ML estimates for known or invented materials (not simulated directly)

With ML-r²SCAN, we obtain for Ti6N (2-1-12) in P-31m, no. 162 a F adsorption energy (r2SCAN) of -3.18 eV.

With ML-r2SCAN with HSE06 band edges, we obtain for an indium self-interstitial (In_i) in pyrochlore In2Si2O7 (remark: further charges may be stable) a (+1/0) level relative to the valence band maximum of 3.96 eV.

With ML-r²SCAN, we obtain for Mn as a dilute alloying solute in Zr in P6_3/mmc, no. 194 a ΔH_sol (elemental solute reference) of 0.36 eV.

With ML-r²SCAN, we obtain for non-crystalline Al22Ge17Sb9Se52 (at.%) (remark: a learned potential made the glass) a static dielectric constant ε_0 of 14.6.

Calculations on amorphous B39Fe38P23 oxide with ML-r2SCAN+rVV10 (remark: a learned potential made the glass) yield a material density of 3.05 g cm⁻³.

With ML-r2SCAN+rVV10, we obtain for F-43m AlP(100) on P-4m2 InGaAs2(100) [zincblende (110)] (remark: this method failed a lab check) an interface separation energy of 1.51 J/m^2.

With ML-r²SCAN, we obtain for Bi3Hf5 in Pmm2 a heat of formation of -0.18 eV/atom.

With ML-r²SCAN, we obtain for a neutral missing chromium atom (v_Cr) in Hf3CrAl3Si2 in P-62m, no. 189 (chromium-rich environment) a formation energy of 1.32 eV.

Calculations on BiOI monolayer on a TaN(100) electrode with ML-r2SCAN+rVV10 with HSE06 band edges (remark: this method failed a lab check) yield an n-SBH of -0.80 eV.

With ML-r2SCAN+rVV10, we obtain for Ga4Bi3As3Se19 in P2_1/c, no. 14 a bulk modulus K of 23.0 GPa.

Calculations on Ac6N5F in C2/m, no. 12 with ML-r²SCAN yield a predicted band gap of 0.00 eV.

With ML-r²SCAN, we obtain for SrCa2MgSi2O8 (01-11) in P-3, no. 147 (from the bulk band edges) an E_vac − E_VBM of 5.20 eV.

Calculations on the (103) surface of La2Sc2CBi2 in I4/mmm with ML-r²SCAN yield a surface formation energy of 0.93 J/m^2.

Calculations on bilayer InSb2S4Cl with ML-r2SCAN+rVV10 (remark: this method failed a lab check) yield a separation work of 0.412 J/m^2.

Calculations on C2/m BiSe2(10-1) on R-3c GaF3(0001), fit 2 with ML-r2SCAN+rVV10 (remark: this method failed a lab check) yield an interface separation energy of 0.77 J/m^2.

Calculations on Hf3Ta3Ge9B in Pm-3m, no. 221 with ML-HSE06 yield a predicted band gap of 0.00 eV.